Machine-learning estimates (not first-principles results):

We ran ML-r2SCAN on MnCsAs in P4/nmm and found that its electronic permittivity is 7.4. We ran ML-HSE06 on In3NiO6 in P4/mnc and found that its electronic permittivity is 4.9. When Li2AgVTe2S2 in Cmm2 is calculated with ML-HSE06, the electronic permittivity is 5.1. We ran ML-r2SCAN and r2SCAN+rVV10 on Ca2SeBr2 in P-3m1 and found that its electronic permittivity is 3.7. We ran ML-r2SCAN+U and HSE06 on Sm2Fe(SO4)2(TeO3)2 in P-1 and found that its electronic permittivity is 3.2. We ran ML-HSE06 on ZnTlBr$_3$ in Pnma and found that its electronic permittivity is 4.4. When Pb$_3$Cd$_3$WO$_{14}$P$_2$ in P321 is calculated with ML-r2SCANh, the electronic permittivity is 3.8. We ran ML-r2SCAN on Sr$_2$K$_4$SiGeO$_8$ in P1 and found that its electronic permittivity by r2SCAN is 2.7.